Estimates, from a fitted model

For each compound: ML-estimated energy gap [eV]; ML-estimated Debye temperature θ_D [K]; ML-estimated static dielectric constant; ML-estimated enthalpy of formation from the elements [eV/atom]; ML-estimated thermal conductivity κ [W m⁻¹ K⁻¹]
Tb4Sn(SeO)4 = 1.22 276 19.3 -2.67 1.59
ZnS$_{0.79}$Se$_{0.21}$ = 3.27 322 8.6 -1.02 7.5
Rb$_{4}$In$_{4}$Si$_{19}$ = 1.08 344 14.6 -0.07 10.2
Ru0.85Zr0.15AsS = 0.88 419 23.6 -0.65 6.3
Sr$_{2}$TiSe$_{2}$S$_{2}$ = 0.74 253 32.2 -1.94 0.72
Rb$_{2}$Ti$_{6}$O$_{13}$ = 3.28 515 29.7 -3.16 2.23
Li$_{0.1}$Ni$_{0.9}$O = 3.82 601 12.0 -1.33 12.7
K3Pr0.96Nd0.04As2S8 = 2.28 201 10.4 -1.07 0.84
In$_{4}$Eu$_{3}$O$_{9}$ = 2.08 365 16.4 -2.48 4.54
Zn$_{0.7}$S$_{0.85}$Ga$_{0.15}$P$_{0.3}$ = 2.37 326 9.8 -0.81 2.34
Ag5Sb3Se7 = 0.99 155 32.9 -0.20 0.291
ZnW$_{0.6}$Cr$_{0.4}$O$_{4}$ = 2.70 365 11.6 -1.96 2.21
LiGa(GeS$_{3}$)$_{2}$ = 3.33 287 8.4 -0.79 1.91
BaTb2Se4 = 2.14 222 14.2 -2.23 1.30
Te$_{0.06}$PbSe$_{0.94}$ = 0.19 169 288 -0.49 1.40
ZnP$_{2}$N$_{4}$ = 4.50 730 9.2 -0.60 13.6